Surrogate-model predictions

4H-SiC in P63mc, first-neighbour pair formed by Cl occupying one C site and Sn on the Si sublattice | ML-predicted HSE06 | pair binding energy (Cl_C(+2) + Sn_Si(0) → Cl_C–Sn_Si(+2)) 0.21 eV
2H-AlN, one Li atom in place of a host Al atom in the first coordination shell of Sn substituting for Al | ML-estimated HSE06 | binding energy with the Fermi level at the valence band's top -0.17 eV
wurtzite ZnO, Cd_Zn-In_Zn complex | ML-estimated HSE06 | binding energy (positive if they attract) (Cd_Zn(0) + In_Zn(+1) → Cd_Zn–In_Zn(+1)) 0.04 eV
α-quartz SiO2, P_O substitution paired with a K_i interstitial | surrogate HSE06 | binding energy (positive if they attract) (P_O(+1) + K_i(+1) → P_O–K_i(+2)) -0.66 eV
ZrSiO4 in I41/amd, missing O atom beside As at a Si site | estimated HSE06 | pair binding energy (As_Si(-1) + v_O(0) → As_Si–v_O(-1)) 1.54 eV
wurtzite GaN, nearest-neighbour configuration of interstitial Be and Zr at a site normally held by Ga | ML-HSE06 | energy released by the reaction Zr_Ga(+1) + Be_i(+2) + 2 e⁻ → Zr_Ga–Be_i(+1) -0.08 eV
cubic BN, one Ti atom in place of a host B atom and I occupying one N site on neighbouring sites | ML-predicted HSE06 | binding energy (attraction positive) for I_N(+1) + Ti_B(0) → I_N–Ti_B(+1) 2.69 eV
monoclinic HfO2, extra Cu atom between lattice sites and W on the Hf sublattice on neighbouring sites | ML-estimated HSE06 | binding energy for E_F pinned at the conduction band's bottom 0.7 eV